Ca2Te3 in C2/c; ML-r2SCAN+rVV10; predicted min. direct gap (incl. SOC): 1.12 eV
NaNbF6 in P4_2/mcm; ML-r²SCAN; predicted min. direct gap (incl. SOC): 6.29 eV
C6H14Bi2Cl8N2O4S2 in P2_1; ML-r2SCAN+rVV10; predicted min. direct gap (incl. SOC): 2.92 eV
Ta2V7InP2O27 in P1; ML-HSE06; predicted min. direct gap (incl. SOC): 2.17 eV
AuGaSe2 in Ibam; ML-HSE06; predicted min. direct gap (incl. SOC): 1.66 eV
AgNbF6 in P-31c; ML-HSE06; predicted min. direct gap (incl. SOC): 4.41 eV
NaVO2(SeO3) in Pbcm; ML-GW (G₀W₀@r2SCAN); predicted min. direct gap (incl. SOC): 4.30 eV
Ba6AsP2At3 in C2/m; ML-r2SCAN+rVV10; predicted min. direct gap (incl. SOC): 1.32 eV
RbNaSnF6 in Pbcn; ML-HSE06; predicted min. direct gap (incl. SOC): 7.79 eV
Rb4BiAs2BrCl14 in C2/m; ML-HSE06; predicted min. direct gap (incl. SOC): 2.55 eV
Sr2MgBr6 in P2_1/c; ML-r2SCAN+rVV10; predicted min. direct gap (incl. SOC): 4.95 eV
RbU6Ga3ClO21 in P-1; ML-HSE06; predicted min. direct gap (incl. SOC): 2.20 eV
Ba6In5GaSb10 in P1; ML-HSE06; predicted min. direct gap (incl. SOC): 0.74 eV
CsTl7H16Cl7O8F in P1; ML-r2SCAN+rVV10; predicted min. direct gap (incl. SOC): 3.45 eV
Cs2KRbLi2Cl6 in P2_1/m; ML-HSE06; predicted min. direct gap (incl. SOC): 6.40 eV
RbNa3Be4Cl12 in R32; ML-r2SCAN+rVV10; predicted min. direct gap (incl. SOC): 6.16 eV